- β-AlGaO3/β-Al0.5In0.25Ga1.25O3 on β-Al0.5Ga1.5O3(−201): an ML model of a dielectric-dependent hybrid+SOC (remark: this method failed a lab check) valence band offset of β-AlGaO3 with respect to β-Al0.5In0.25Ga1.25O3 -0.38 eV
- Al37.5Sr10.6O22.3N29.6 glass: ML-r²SCAN+rVV10 (remark: a learned potential made the glass) elastic modulus 143 GPa
- V2Ag4O7 (space group C2/c, #15): ML-HSE06 hybrid DFT optical permittivity ε_opt 4.67
- Zn4GeAs2S3 (space group I-4m2, #119): ML-HSE06, on the structure from r²SCAN electronic contribution to the relative permittivity at the HSE06 level 7.17
- TlSrLaSi3O9 (space group P-1): ML-r2SCAN meta-GGA static ε_r 11.7
- Ge/ZnS0.4375Te0.5625, pseudomorphic on Ge0.875Sn0.125(110): ML-HSE06+SOC (remark: this method failed a lab check) valence band offset of Ge with respect to ZnS0.4375Te0.5625 1.08 eV
- Cr2Ca3O8 (space group P42/n, #86): ML-r²SCAN+U (remark: without LO-TO splitting) highest Γ-point phonon frequency 887 cm^-1
- alpha-W, dilute limit of Rh doping: ML-r2SCAN meta-GGA enthalpy of dissolution of the solute from its elemental form 0.97 eV